Surrogate-model predictions

The Ta–Li complex (Ta_Al–Li_i) in α-alumina (R-3c, No. 167) was studied in surrogate DFT-HSE06, where its pair binding energy (> 0 is attractive) for Ta_Al^{-1} + Li_i^{-1} → (Ta_Al–Li_i)^{-2} equals 2.24 eV.
Within estimated DFT-HSE06, the Be–vacancy complex (Be_Hf–v_O) in m-hafnium oxide is found to have a pair binding energy (> 0 is attractive) for Be_Hf^{-2} + v_O^{+2} → (Be_Hf–v_O)^{0} of 2.28 eV.